ML estimates (not first-principles results):

ML-DFT-r2SCAN predicts that tetragonal RhPdSi$_2$ in P4/mmm has a Young's modulus of 147 GPa.

ML-DFT-r2SCAN predicts that monoclinic NaH$_3$PO$_3$F in P2$_1$/c has a distance to the next valence band of 0.001 eV.

ML-DFT-r2SCAN gives trigonal IrAu$_2$Ga$_2$ in P$\bar{3}$m1 a plasmonic quality −ε1/ε2 at 633 nm of 0.29.

ML-DFT-r2SCAN predicts that tetragonal TiIn$_3$Ni$_6$Pt$_6$ in P4/mmm has a lowest plasma frequency of 2.46 eV.

ML-DFT-r2SCAN gives LaPt3C in P4mm a daylight through a 10 nm film of 25.0 %.

ML-DFT-r2SCAN gives hexagonal Ho$_8$Se in P$\bar{6}$2m an interband ε2 (1.5 eV) of 21.0.

ML-r2SCAN shifted to the HSE06 gap with spin–orbit coupling gives orthorhombic CaBiO$_2$Br in Cmcm an estimated onset above band gap of 0.333 eV.

ML-DFT-r2SCAN gives V2PdO in P63/mmc a volume of 12.0 Å³ per atom.

ML-DFT-r2SCAN gives hexagonal CaScNb$_2$B$_8$ in P6/mmm a universal anisotropy index of 0.150.

ML-DFT-r2SCAN predicts that Pd2GaSn2 in Cmce has a Poisson ratio of 0.339.

ML-r2SCAN+U predicts that rhombohedral Sb$_2$MnThO$_6$ in R3 has a vibrational free energy (1000 K) of -293 meV/atom.

ML-r2SCAN+rVV10 with HSE06 band edges gives Al on Mg's site in Cu2MgSiTe3S in Cm (in the growth that favours it most) (remark: further charges may be stable) a formation energy with Fermi level at valence band top (charge 0) of 1.55 eV.